Compound	Symmetry	Case	Functional	Result
Al3Pt4MgSr2	Pmn2_1	-	ML-r2SCAN	unscreened plasma energy of free electrons 4.2 eV
I4/mmm K2MgH4(001)/Pnma YF3(101) interface	-	-	ML-r²SCAN+rVV10	interface dipole -1.3 eV
In2CuF8(010) surface	P2_1/c	from the bulk band edges	ML-r2SCAN	electron affinity 6.6 eV
TlAsH6	R-3	-	ML-r2SCAN	electronic polarisability 11 Å³ per formula unit